Surrogate-model predictions

bixbyite In2O3, H atom at an interstitial site beside substitutional S on the O sublattice by ML-HSE06 → energy released by the reaction S_O(+6) + H_i(+1) → S_O–H_i(+7) -1.63 eV
wurtzite GaN, nearest-neighbor pair of a K atom at an interstitial site and Sb in place of one Ga atom by surrogate HSE06 → neutral complex dissociation energy -0.23 eV
HfO2 (Pca21), S on O's site next to Sc on Hf's site by estimated HSE06 → binding energy with pair and constituents neutral 1.34 eV
3C-SiC, In on Si's site next to a vacancy of Si by ML-HSE06 → binding energy, neutral complex from neutral partners 0.85 eV